Predictions of a model fitted to DFT for known or invented materials

Compound & Symmetry & Theory & Remark & Result \\
\hline
C:H glass (78 at.% H, 2.213 g/cc) & - & ML-r2SCAN+rVV10 & a learned potential made the glass & formation energy -0.2 eV/atom \\
CsNbB$_2$O$_6$ & Pmn2$_1$ & ML-r2SCAN & without LO-TO splitting & highest zone-center phonon 1508 cm-1 \\